Surrogate-model predictions

| compound | method | remark | work of separation [J/m²] |
|---|---|---|---|
| VB(010)/Ge(100) junction | ML-predicted r2SCAN+rVV10 | this method failed a lab check: work of separation | 3.3 |
| Pd(111) on BN(110) (zinc blende structure) | ML-predicted r2SCAN+rVV10 | this method failed its lab check | 1.8 |
| CaS(100)/Te2SO7(010) junction | ML-predicted r2SCAN+rVV10 | - | 0.2 |
| HgIn(11-20)/SrS2(001) junction | ML-predicted r2SCAN+rVV10 | this method failed a lab check: work of separation | 0.9 |